Estimates, from a fitted model

IIRC the ML-estimated coefficient of thermal conductivity of As2Au is around 13.8 W m⁻¹ K⁻¹.
Recall that the ML-estimated Poisson ratio of Hf2SnSi (hafnium tin silicide) is 0.28.